Estimates, from a fitted model

compound | ML-estimated C_33 [GPa]
VGa2 220
KC3 44
Ce4MnS6O (P63mc, hexagonal) 120
Ir2O21Sr11Ti3 240
Si1.58B0.42 (P63/mmc, hexagonal) 210
Mg0.056Hf0.056Al0.3552Ga0.5328N (P63mc, hexagonal) 330
Ni0.1W0.9C 701
W5GeB2 450